Surrogate-model predictions

{"compound": "cubic Rh2P (100) on a cubic SrHg (100) substrate", "method": "ML-predicted r2SCAN+rVV10", "interfacial work of separation [J m⁻²]": 3.24}
{"compound": "cubic Ir (111) on a monoclinic HgCdO2 (11-1) substrate", "method": "ML-predicted r2SCAN+rVV10", "remark": "this method failed a lab check: work of separation", "interfacial work of separation [J m⁻²]": 1.64}
{"compound": "cubic LaS (100) on a cubic VRh3 (110) substrate", "method": "ML-predicted r2SCAN+rVV10", "interfacial work of separation [J m⁻²]": 2.84}
{"compound": "hexagonal Hf5Si3 (10-10) on a cubic Ge (100) substrate", "method": "ML-predicted r2SCAN+rVV10", "remark": "this method failed a lab check: work of separation", "interfacial work of separation [J m⁻²]": 2.82}